Approximate values from a learned model for possibly hypothetical materials (not simulated directly).

K5CuO2Te in No. 123 by ML-r2SCAN+rVV10 => spacing of the two lowest CBs 1.6 eV
LaScSe2Br2 in No. 59 by ML-r2SCAN+rVV10 => spacing of the two lowest CBs 0.0 eV
Ge7H7N3O6 in No. 2 by ML-r2SCAN+rVV10 => spacing of the two lowest CBs 0.7 eV
Y3Ga5ZrO14 in No. 2 by ML-DFT-r2SCAN => spacing of the two lowest CBs 1.3 eV
KLi3Si4O10 in No. 12 by ML-DFT-r2SCAN => spacing of the two lowest CBs 1.5 eV
CsK2TeF in No. 63 by ML-r2SCAN+rVV10 => spacing of the two lowest CBs 0.7 eV
K3Y2BiS6 in C2/m by ML-r2SCAN+rVV10 => spacing of the two lowest CBs 0.2 eV
Fr5HCl4 in No. 139 by ML-r2SCAN+rVV10 => spacing of the two lowest CBs 0.5 eV
CsPdGeS3 in No. 12 by ML-r2SCAN+rVV10 => spacing of the two lowest CBs 0.5 eV
Ba(OCs)2 in No. 14 by ML-DFT-r2SCAN => spacing of the two lowest CBs 0.5 eV
C4H10N8O6 in No. 84 by ML-r2SCAN+rVV10 => spacing of the two lowest CBs 0.0 eV
Ag2ZnSnTeS3 in Cm by ML-r2SCAN+rVV10 => spacing of the two lowest CBs 2.1 eV
CsZr2(AsO4)3 in No. 167 by ML-DFT-r2SCAN => spacing of the two lowest CBs 0.0 eV
Ca3La4Sc2Te12 in Pbcn by ML-DFT-r2SCAN => spacing of the two lowest CBs 0.0 eV
RbKP3 in Fmmm by ML-r2SCAN+rVV10 => spacing of the two lowest CBs 0.3 eV
C10H4Ba2O9 in No. 15 by ML-r2SCAN+rVV10 => spacing of the two lowest CBs 0.0 eV
ScZn3GaO6 in R3m by ML-DFT-r2SCAN => spacing of the two lowest CBs 1.2 eV
Rb3KCd2Pb2 in No. 6 by ML-DFT-r2SCAN => spacing of the two lowest CBs 0.2 eV
AgHTeOF4 in P21 by ML-DFT-r2SCAN => spacing of the two lowest CBs 0.2 eV
Cs3AgTe2 in No. 167 by ML-r2SCAN+rVV10 => spacing of the two lowest CBs 0.6 eV
Cs3KBi2S5 in No. 8 by ML-r2SCAN+rVV10 => spacing of the two lowest CBs 0.3 eV
Cs2RbCr3H3F18 in No. 5 by ML-DFT-r2SCAN => spacing of the two lowest CBs 0.1 eV
VNF2 in No. 36 by ML-r2SCAN+rVV10 => spacing of the two lowest CBs 0.1 eV
N10H10S8 in No. 2 by ML-r2SCAN+rVV10 => spacing of the two lowest CBs 0.1 eV
α-HfNI by ML-r2SCAN+rVV10 => spacing of the two lowest CBs 0.8 eV
Mg2Zn2Sb3 in No. 12 by ML-r2SCAN+rVV10 => spacing of the two lowest CBs 0.4 eV
C6H13Cl2BrO2PtS in P-1 by ML-r2SCAN+rVV10 => spacing of the two lowest CBs 0.1 eV
Ca2Mg2Be2Br3Cl9 in No. 14 by ML-r2SCAN+rVV10 => spacing of the two lowest CBs 0.1 eV
Ge7H8ClNO3S in No. 9 by ML-r2SCAN+rVV10 => spacing of the two lowest CBs 0.1 eV
Rb2NaRhF6 in No. 225 by ML-DFT-r2SCAN => spacing of the two lowest CBs 0.2 eV
LiAcOS in No. 129 by ML-DFT-r2SCAN => spacing of the two lowest CBs 0.5 eV
BaTmCuS3 in No. 62 by ML-r2SCAN+rVV10 => spacing of the two lowest CBs 0.3 eV